{"formula": "Y4RbTe3", "sg": "Cmmm", "xc": "ML-DFT-r2SCAN", "cohesive energy with spin-orbit coupling [eV/atom]": 4.1}
{"formula": "MgPd₆Au₆", "sg": "Immm, No. 71", "xc": "ML-DFT-r2SCAN", "cohesive energy with spin-orbit coupling [eV/atom]": 3.9}